Compound & Space group & System & Theory & Remark & Result \\
\hline
orthorhombic Gd3 In1 O6 & Cmc2$_{1}$, orthorhombic & - & ML-r2SCAN meta-GGA & - & effective mass of electrons 0.51 mₑ \\
Sc4NpSe2 & Cmcm & - & ML-r2SCAN meta-GGA & - & bulk resistivity at room temperature 146 uOhm cm \\
monoclinic Cu2 Hg1 S1 Si1 Te3 & Cm, monoclinic & gold at an interstitial site & an ML model of the study of a defect (r2SCAN+rVV10, against HSE06's band edges) & further charges may be stable & energy of formation of the defect with the Fermi energy at the gap centre, in the growth limit that favours it 1.17 eV \\
melilite-type Ca$_{2}$MgGe$_{2}$O$_{7}$ & - & - & ML-r2SCAN meta-GGA & - & m$_{h}$ 5.7 mₑ \\